Q: What does ML-r2SCAN give for B10 Na2 O17 Tl2 (C2/c)?
A: The CBM effective mass is 1.64 m0.

Q: What does ML-r2SCAN give for F1 La1 Mo1 O4 (P2_1/c)?
A: The CBM effective mass is 5.1 m0.

Task: estimate the ML-r2SCAN result for Be1 Cu1 O8 Sb4 (P-42m).
Answer: formation energy -1.46 eV/atom

Task: estimate the ML-HSE06 + SOC result for the junction between InAlP (In fraction 0.375) and GaPSb (Sb fraction 0.5), pseudomorphic on GaAs(001) (remark: this method failed a lab check).
Answer: CBM of GaP0.5Sb0.5 relative to In0.375Al0.625P 0.32 eV